Wherever a method is named below, the value is a machine-learned estimate of what it would give, not a calculation or measurement. Some random noise has been added.

The ML-HSE06 number for the attachment energy (one extra neutral interstitial joining a neutral cluster, positive if bound) of germanium containing interstitial Al attached to a vacancy decorated with two N on adjacent substitutional sites is 4.85 eV.
For a system consisting of the Au(001)/IrO2(101) (rutile structure) boundary decorated with O at an areal density of 7.1 nm^-2 (remark: not checked against measurements), the ML-r2SCAN impurity-modified work of separation is 0.9 J/m².
We report the ML-HSE06 cumulative binding energy for the Sn2InV cluster in germanium (remark: all defects neutral) as about 2.0 eV.
Based on ML-HSE06, the pair binding energy (energy of the isolated neutral defects minus that of the neutral pair) for the nearest-neighbour pair of Sr at a site normally held by Ge and Br occupying one Si site in SiGe (F-43m) is estimated at about 3.3 eV.
For the Sc interstitial at the Zr5Ge3/Si(111) interface (remark: an idealized interface), the ML-r2SCAN bulk-to-interface transfer energy (dopant energy at the best interface site minus that in the semiconductor) is -2.5 eV.
[ML-HSE06] The binding energy (neutral pair relative to its separate neutral parts, positive if bound) for the 1NN complex of a vacancy left by a missing Te atom with Ta substituting for Zn in ZnTe (F-43m) is 0.85 eV.
Applied to Al on the C sublattice with one W atom in an interstitial position as its nearest neighbour in C, ML-HSE06 gives the defect binding energy (pair and separate parts all uncharged, positive means bound) as 5.8 eV.
The table lists the ML-r2SCAN bulk-to-interface segregation energy for the Ga-on-Si substitution where Ru (hcp) meets Si(111) (remark: an idealized interface) as -0.8 eV.
